# Values estimated by a neural network for real and hypothetical materials (not calculations)

Crystal  Space group  Functional  Result
Mn20W3C6  Cm  ML-DFT (r2SCAN)  plasma frequency 1.11 eV
Rh6CuAl34ScPu4  P3m1  ML-DFT (r2SCAN)  plasma frequency 1.60 eV
InIrMg2Ba  P4/mmm  ML-DFT (r2SCAN)  plasma frequency 2.96 eV
Ti3Re2In  P4/mmm  ML-DFT (r2SCAN)  ħω_p (r²SCAN) 3.71 eV
CoTa5Si2  I4/mcm  ML-DFT (r2SCAN)  plasma frequency 2.55 eV
InCuRhHf  F-43m  ML-DFT (r2SCAN)  plasma frequency 4.48 eV
quaternary Heusler RuCoFeSi  -  ML-DFT (r2SCAN)  plasma frequency 4.96 eV
Ga3Ta6Hf2Si2  P3m1  ML-DFT (r2SCAN)  plasma frequency 2.60 eV
Zn2Au8Cu  C2/m  ML-DFT (r2SCAN)  plasma frequency 7.23 eV
BiZr4SP2  P-6m2  ML-DFT (r2SCAN)  plasma frequency 3.11 eV
Pd9ZrY2  P4/mmm  ML-DFT (r2SCAN)  plasma frequency 3.92 eV
CoFeMgSc  F-43m  ML-DFT (r2SCAN)  plasma frequency 3.30 eV